Neural-network predictions for possibly hypothetical materials (not simulated directly)

1. amorphous Te89Sr11 oxide: ML-r²SCAN+rVV10 (remark: a learned potential made the glass) energy of formation -1.28 eV per atom
2. a-Si0.5Al0.44La0.06OxNy (N/(N+O) = 0.4): ML-r2SCAN meta-GGA (remark: a learned potential made the glass) ΔE_f -2.26 eV per atom
3. SnTaO3N (P2/m): ML-r2SCAN meta-GGA predicted electronic band gap 2.13 eV
4. InGaS (P3m1): ML-r2SCAN meta-GGA ΔE_f -0.38 eV per atom
5. TlGaC4N4 (I41/a): ML-r2SCAN meta-GGA hole eff. mass 5.6 m_0
6. ordered KSn7Se10.5S0.5 (P21), (001) slab, from the bulk band edges: ML-r²SCAN+rVV10 ionization potential 5.16 eV
7. Pm-3m Ti3AlC(100) on Cm ScAl3N4(010) [wurtzite (11-20)]: ML-r²SCAN+rVV10 (remark: this method failed a lab check) ideal work of separation 2.97 J m-2
8. CuAl(001) (C2/m)/AlInP2(001) (P-4m2) [zincblende (100)] interface: ML-r²SCAN+rVV10 with HSE06 band edges (remark: this method failed a lab check) barrier height Φ_Bn 1.14 eV
9. crystalline Ta3TiN4 on amorphous ZrO2, with 4.5 interfacial O atoms per nm²: ML-r2SCAN meta-GGA (remark: a learned potential made the glass; this method failed a lab check) effective metal work function 4.41 eV
10. Ba3Lu2Mg2Be3O11 (P3m1): ML-r2SCAN meta-GGA ΔE_f -3.12 eV per atom
11. Fm-3m Rb2PtCl6(111) on P21/c LaVS4(010): ML-r²SCAN+rVV10 (remark: this method failed a lab check) ideal work of separation 0.29 J m-2
12. BaGeO3 (I41/a), F on O's site, in the growth that favours it most: ML-r²SCAN with HSE06 band edges (remark: further charges may be stable) formation energy (E_F = E_g/2) 0.32 eV